# Properties predicted by machine learning for materials that may not exist

According to ML-r2SCAN+rVV10, ML SnS₂ contacted by Ga(010) has a rigid work of separation of 5.67 J/m2.

At the ML-r2SCAN+rVV10 level, ML BiOCl contacted by ZrTe₂ shows a rigid work of separation of 0.21 J/m2.

At the ML-r2SCAN+rVV10 level, ML PtS₂ contacted by As(0001) shows a rigid work of separation of 0.28 J/m2.

According to ML-r2SCAN+rVV10, ML Bi₂Se₃ contacted by TaC(100) has a rigid work of separation of 0.73 J/m2.

At the ML-r2SCAN+rVV10 level, ML BiOI contacted by Zn(101̄0) shows a rigid work of separation of 0.30 J/m2.

According to ML-r2SCAN+rVV10, ML WSi₂N₄ contacted by Mo(111) has a rigid work of separation of 0.47 J/m2.

At the ML-r2SCAN+rVV10 level, ML PdS₂ contacted by PdBi₂ shows a rigid work of separation of 0.39 J/m2.

According to ML-r2SCAN+rVV10, monolayer InSe on Re(0001) has a rigid work of separation of 2.33 J/m2.

According to ML-r2SCAN+rVV10, ML WSSe (Se side down) contacted by Os(101̄0) has a rigid work of separation of 1.35 J/m2.

According to ML-r2SCAN+rVV10, ML WSSe (S side down) contacted by HfTe₂ has a rigid work of separation of 0.26 J/m2.

According to ML-r2SCAN+rVV10, ML WSSe (Se side down) contacted by Nb₂CS₂ has a rigid work of separation of 0.36 J/m2.

According to ML-r2SCAN+rVV10, ML phosphorene contacted by In(101) has a rigid work of separation of 0.51 J/m2.

According to ML-r2SCAN+rVV10, ML PtSe₂ contacted by NbN(100) has a rigid work of separation of 1.55 J/m2.

According to ML-r2SCAN+rVV10, ML Sb₂Te₃ contacted by As(011̄2) has a rigid work of separation of 0.35 J/m2.

At the ML-r2SCAN+rVV10 level, ML InSe contacted by RuO₂(110) shows a rigid work of separation of 0.35 J/m2.

According to ML-r2SCAN+rVV10, ML Bi₂Se₃ contacted by Td-WTe₂ has a rigid work of separation of 0.25 J/m2.

At the ML-r2SCAN+rVV10 level, ML antimonene contacted by NbC(100) shows a rigid work of separation of 0.76 J/m2.

At the ML-r2SCAN+rVV10 level, monolayer GaTe on Ta(110) shows a rigid work of separation of 1.58 J/m2.

At the ML-r2SCAN+rVV10 level, ML ZrNCl contacted by TiS₂ shows a rigid work of separation of 0.23 J/m2.

According to ML-r2SCAN+rVV10, ML antimonene contacted by Cu(100) has a rigid work of separation of 1.25 J/m2.

According to ML-r2SCAN+rVV10, ML SnS contacted by Zn(101̄0) has a rigid work of separation of 0.52 J/m2.

According to ML-r2SCAN+rVV10, ML Bi₂Se₃ contacted by PdTe₂ has a rigid work of separation of 0.30 J/m2.

According to ML-r2SCAN+rVV10, monolayer MoTe2 on In(101) has a rigid work of separation of 0.45 J/m2.

At the ML-r2SCAN+rVV10 level, ML PtS₂ contacted by Cu(111) shows a rigid work of separation of 1.34 J/m2.

According to ML-r2SCAN+rVV10, monolayer ZrS3 on Tl(0001) has a rigid work of separation of 0.48 J/m2.

At the ML-r2SCAN+rVV10 level, ML GaTe contacted by VSe₂ shows a rigid work of separation of 0.26 J/m2.

At the ML-r2SCAN+rVV10 level, ML BiOI contacted by IrO₂(110) shows a rigid work of separation of 0.72 J/m2.

According to ML-r2SCAN+rVV10, monolayer WSi2N4 on As(0001) has a rigid work of separation of 0.27 J/m2.

At the ML-r2SCAN+rVV10 level, ML Bi₂Se₃ contacted by IrTe₂ shows a rigid work of separation of 0.29 J/m2.

According to ML-r2SCAN+rVV10, ML α-In₂Se₃ (tetrahedral In down) contacted by In(101) has a rigid work of separation of 0.32 J/m2.

At the ML-r2SCAN+rVV10 level, ML MoSi₂N₄ contacted by ZrN(100) shows a rigid work of separation of 0.74 J/m2.